# Neural-network predictions

Calculations on Al(Zn) in SnZn2TiO6 (P2_13) (optimal growth conditions for forming the defect) with ML-r2SCAN with HSE06 band edges (remark: further charges may be stable) yield a formation energy for EF in the middle of the band gap of -0.58 eV.

Calculations on ScNbNi2Bi2 (R3m) with ML-r2SCAN+rVV10 yield a bulk modulus K of 120 GPa.

With ML-DFT-r2SCAN, we obtain for Vac(O)⁰ in C15H15N5O4 (P-1) (O-rich) a defect formation energy of 1.37 eV.

Calculations on Al2SiO5 (I4_1/amd) with ML-r2SCAN+rVV10 yield a predicted bandgap of 6.02 eV.

With an ML model of a dielectric-dependent hybrid + spin-orbit coupling, we obtain for the LaGa0.5Y0.5O3–LaGa0.5Sc0.5O3 heterointerface on a (001) K0.5Na0.5TaO3 substrate (remark: this method failed a lab check) a VBO (LaGa0.5Y0.5O3 relative to LaGa0.5Sc0.5O3) of -0.07 eV.

Calculations on a-MgO–Al2O3 (69.3 mol% MgO, 30.7 mol% Al2O3) with ML-r2SCAN+rVV10 (remark: a learned potential made the glass) yield a Young's modulus of 133 GPa.

With ML-HSE06 + spin-orbit coupling, we obtain for the GaP–SiGe (Ge fraction 0.5) heterointerface on a (001) In0.3125Al0.6875P substrate (remark: this method failed a lab check) a CBO (Si0.5Ge0.5 relative to GaP) of -0.16 eV.

With ML-DFT-r2SCAN, we obtain for CuMgMoO4 (Imma) (at 300 K) an isotope-pure lattice thermal conductivity (LTC) of 4.9 W m⁻¹ K⁻¹.

With ML-DFT-r2SCAN, we obtain for an InPd(510) slab (C2/m) a vacuum work function of 4.47 eV.

Calculations on VSnInBr6 (P312) with ML-r2SCAN+U yield a heat of formation of -0.91 eV atom⁻¹.

Calculations on Pb in the Ti matrix (T = 450 K) with ML-DFT-r2SCAN yield a free energy of grain boundary segregation of -0.36 eV.

Calculations on Al(Zn) in K2Zn(H2P2O7)2·2H2O (P-1) (optimal growth conditions for forming the defect) with ML-r2SCAN with HSE06 band edges (remark: further charges may be stable) yield a formation energy for EF in the middle of the band gap of 0.72 eV.